ML estimates:

With ML-r²SCAN, we obtain for a-ZrMoSiB (atomic ratio Zr:Mo:Si:B = 52:17:13:18) (remark: a learned potential made the glass; the modulus is about 15% above a fully relaxed glass's) a Young modulus of 127 GPa.

Calculations on a PtAg gate electrode on a-HfO2 with ML-r²SCAN (remark: a learned potential made the glass; this method failed a lab check) yield an effective workfunction Φ_eff of 4.41 eV.

With ML-r2SCAN+rVV10, we obtain for bilayer Hf2PTe2 (remark: this method failed a lab check) a W_sep of 0.355 J m⁻².

Calculations on a F atom occupying an O lattice site in Ca2TiO4 [Pnma, orthorhombic] with ML-r2SCAN with HSE06 band edges (remark: further charges may be stable) yield a donor level (+/0) above Ev of 4.44 eV.

Calculations on TaPt2 on GaAs(110) with ML-r2SCAN with HSE06 band edges (remark: this method failed a lab check) yield a ΦBn of 0.59 eV.

Calculations on TaFe3 [Fm-3m, cubic] with ML-r²SCAN yield a plasma frequency ωp of 4.86 eV.

Calculations on the tungsten monoboride (110)/platinum(111) interface with ML-r2SCAN+rVV10 (remark: this method failed a lab check) yield an ideal work of separation of 4.17 J m⁻².

Calculations on Rb2MnNp2S6 [C2/m, monoclinic] with ML-r²SCAN yield a hole effective mass of 9.9 m0.

Calculations on CaSeO4(110) surface [P4/mmm, tetragonal] (from the bulk band edges) with ML-HSE06 yield an ionization potential of 8.97 eV.

With ML-r2SCAN with hybrid band edges, we obtain for the a-Zr0.9Hf0.1O1.71N0.19/single-layer molybdenum disulfide insulator-semiconductor interface (remark: a learned potential made the glass; this method failed a lab check) a conduction band discontinuity ΔEc (positive if higher in Zr0.9Hf0.1O1.71N0.19) of 1.75 eV.

With ML-r2SCAN+rVV10 with HSE06 band edges, we obtain for the neodymium orthoborate (101) [Pnma]/iron diselenide (001) [Pnnm] heterojunction (remark: 4f levels left out) a valence band discontinuity ΔEv (positive if higher in NdBO3) of -2.44 eV.

With ML-r2SCAN+rVV10, we obtain for Na2Rh2GeS6 [C2/m, monoclinic] an average lattice thermal conductivity κL at 300 K without isotope scattering (Boltzmann transport equation, r2SCAN) of 5.0 W/(m·K).

With ML-r2SCAN+rVV10, we obtain for Ag4TiSe4 [I-42m] a hole effective mass of 1.23 m0.

Calculations on Ba2Sr4Mg6CrMo2H12 [P42/nnm] with ML-r²SCAN yield an estimated bandgap of 0.00 eV.

Calculations on MnPuO4 [Cmmm, orthorhombic] with ML-r2SCAN+U yield a plasma frequency ωp of 1.58 eV.

Calculations on the Sr3BiN(100) [Pm-3m]/barium carbonate (101) [Pnma] heterojunction with ML-r2SCAN+rVV10 with HSE06 band edges yield a valence band discontinuity ΔEv (positive if higher in Sr3BiN) of 4.71 eV.